Estimates from a network trained on simulations for possibly hypothetical materials:

Mo<sub>4</sub>Bi<sub>3</sub>As<sub>3</sub>Te<sub>8</sub> [P3], neutral Vac<sub>Bi</sub> center, bismuth-rich environment by ML-r²SCAN+rVV10 -> formation energy 1.78 eV
RuYLa<sub>2</sub> [Pnma], neutral Vac<sub>Ru</sub> center, ruthenium-rich environment by ML-r²SCAN -> formation energy 1.32 eV